A fitted model's guesses for real and hypothetical materials (not simulated directly):

ML-r²SCAN gives LiCaFeN$_2$ (C2/m, no. 12) an effective mass of a hole (m*$_h$) of 3.02 m₀.
ML-r2SCAN+rVV10 predicts that Ba$_2$SiP$_4$-oP56 has an effective mass of a hole (m*$_h$) of 0.92 m₀.
ML-r2SCAN+rVV10 predicts that SbTeCl$_9$ (R-3m, no. 166) has an effective mass of a hole (m*$_h$) of 3.7 m₀.
ML-r2SCAN+rVV10 predicts that Na$_2$CeBr$_4$I$_2$ (C2/m, no. 12) has an effective mass of a hole (m*$_h$) of 2.30 m₀.
ML-r2SCAN+rVV10 gives C$_7$H$_4$V$_2$F$_2$ (P-1, no. 2) an effective mass of a hole (m*$_h$) of 10.7 m₀.
ML-r²SCAN predicts that K$_3$Ag$_3$BrF$_5$ (P6/mmm, no. 191) has an effective mass of a hole (m*$_h$) of 2.25 m₀.
ML-r2SCAN+rVV10 gives CdHgTe4 (I41/a) an effective mass of a hole (m*$_h$) of 0.57 m₀.
ML-r²SCAN gives Ba$_4$Y$_3$F$_{17}$ (P1, no. 1) an effective mass of a hole (m*$_h$) of 19.3 m₀.
ML-r²SCAN predicts that CsIn$_5$S$_8$ (C2/m, no. 12) has an effective mass of a hole (m*$_h$) of 1.44 m₀.
ML-r²SCAN predicts that Mg$_2$Sn$_3$O$_8$ (C2/m, no. 12) has an effective mass of a hole (m*$_h$) of 3.9 m₀.
ML-r2SCAN+rVV10 gives Cd$_3$ZrSe$_2$Cl$_6$ (P2$_1$/c, no. 14) an effective mass of a hole (m*$_h$) of 2.58 m₀.
ML-r²SCAN predicts that HfZrGe2O8 (I-4) has an effective mass of a hole (m*$_h$) of 3.3 m₀.
ML-r²SCAN predicts that Ti$_4$Mn$_6$Ni$_9$O$_{24}$ (P1, no. 1) has an effective mass of a hole (m*$_h$) of 10.2 m₀.
ML-r2SCAN+rVV10 gives AgBr$_2$Cl$_5$ (P1, no. 1) an effective mass of a hole (m*$_h$) of 2.38 m₀.
ML-r²SCAN gives La$_4$V$_8$GaRh$_3$O$_{32}$ (P2$_1$/m, no. 11) an effective mass of a hole (m*$_h$) of 9.9 m₀.
ML-r2SCAN+rVV10 gives SrSc$_4$Se$_7$ (Pmn2$_1$, no. 31) an effective mass of a hole (m*$_h$) of 0.69 m₀.